Estimated by a model fitted to DFT

ML-r²SCAN+rVV10 gives Immm V3B4(001) on P6/mmm Li3N(11-20) (remark: this method failed a lab check: work of separation) a work of separation of 2.88 J/m².

ML-r²SCAN+rVV10 gives Zr5Ge3(10-10)/MgAl2O4(110) (remark: this method failed a lab check: work of separation) a work of separation of 2.53 J/m².

ML-r²SCAN+rVV10 predicts that W5Si3(100)/InBi(001) has a work of separation of 1.61 J/m².

ML-r²SCAN+rVV10 predicts that Er(0001)/AlP(110) (remark: this method failed a lab check: work of separation) has a work of separation of 2.44 J/m².

ML-r²SCAN+rVV10 predicts that CrSb(10-10)/Nb4AlC3(0001) has a work of separation of 3 J/m².

ML-r²SCAN+rVV10 gives P63/mcm Ta5N6(0001) on P6/mmm LaGa2(0001) a work of separation of 2.61 J/m².

ML-r²SCAN+rVV10 gives Mo2GaC(0001)/InP(111)A (remark: this method failed a lab check: work of separation) a work of separation of 3.44 J/m².

ML-r²SCAN+rVV10 gives PtS(110)/RuSb2(010) a work of separation of 1.26 J/m².

ML-r²SCAN+rVV10 predicts that Fm-3m LiBr(100) on P63mc GaN(10-10) has a work of separation of 0.74 J/m².

ML-r²SCAN+rVV10 gives Pd3Te2(110)/trigonal La2O3(0001) (remark: this method failed a lab check: work of separation) a work of separation of 0.83 J/m².

ML-r²SCAN+rVV10 predicts that TaN(11-20) [P-62m]/MoP2(111) has a work of separation of 1.47 J/m².

ML-r²SCAN+rVV10 gives Ta2Ni(211)/K(111) a work of separation of 1.13 J/m².

ML-r²SCAN+rVV10 gives P4/mmm TiAl(110) on Pmmn Ag3Sn(100) a work of separation of 2.35 J/m².

ML-r²SCAN+rVV10 gives P63/mmc MoTe2(0001) on Pnma Bi2S3(100) a work of separation of 0.24 J/m².

ML-r²SCAN+rVV10 predicts that ThOS(001)/tetragonal BaTiO3(100) has a work of separation of 0.98 J/m².

ML-r²SCAN+rVV10 gives Ir(111)/YAlO3(001) (remark: this method failed a lab check: work of separation) a work of separation of 1.57 J/m².

ML-r²SCAN+rVV10 predicts that La(001) on MoB2(01−12) (rhombohedral MoB2 structure) (remark: this method has passed no lab check, and failed one on pairs that react) has a work of separation of 3.07 J/m².

ML-r²SCAN+rVV10 gives P63/mmc Re(0001) on Pmc21 InGaN2(010) [wurtzite (10-10)] (remark: this method failed a lab check: work of separation) a work of separation of 2.65 J/m².

ML-r²SCAN+rVV10 predicts that Pnma Pt2Ge3(100) on Cmc21 Ag2GeS3(100) (remark: this method failed a lab check: work of separation) has a work of separation of 1.18 J/m².

ML-r²SCAN+rVV10 predicts that Ta(100)/YF3(010) (remark: this method failed a lab check: work of separation) has a work of separation of 0.87 J/m².

ML-r²SCAN+rVV10 gives PtSn2(110)/ZnSnSb2(110) (remark: this method failed a lab check: work of separation) a work of separation of 1.04 J/m².

ML-r²SCAN+rVV10 gives A15 W(100)/PrN(100) (remark: this method failed a lab check: work of separation) a work of separation of 3.38 J/m².

ML-r²SCAN+rVV10 predicts that FeS2(100)/ZnGeP2(100) has a work of separation of 1.18 J/m².

ML-r²SCAN+rVV10 gives WP2(010)/Ca3BN3(110) (remark: this method failed a lab check: work of separation) a work of separation of 1.32 J/m².

ML-r²SCAN+rVV10 gives SrMg(110)/Mo3Si(100) a work of separation of 2.24 J/m².

ML-r²SCAN+rVV10 gives Pa(110)/AlInN2(010) [wurtzite (10-10)] (remark: this method failed a lab check: work of separation) a work of separation of 3.96 J/m².

ML-r²SCAN+rVV10 predicts that I41/amd YSi2(001) on Pnma SrHfO3(010) (remark: this method failed a lab check: work of separation) has a work of separation of 1.29 J/m².

ML-r²SCAN+rVV10 predicts that Ti2GaC(0001)/HfMo2(111) has a work of separation of 5.48 J/m².

ML-r²SCAN+rVV10 gives CrO2(100)/MnF2(100) (remark: this method failed a lab check: work of separation) a work of separation of 1.16 J/m².

ML-r²SCAN+rVV10 gives CuS(0001)/Ba3P4(110) (remark: this method failed a lab check: work of separation) a work of separation of 1.2 J/m².

ML-r²SCAN+rVV10 predicts that Rh(111) deposited on Mo2N(001) (anti-anatase type) (remark: this method has passed no lab check, and failed one on pairs that react) has a work of separation of 4.15 J/m².

ML-r²SCAN+rVV10 predicts that NbAs(001)/TmIn3(100) has a work of separation of 3.18 J/m².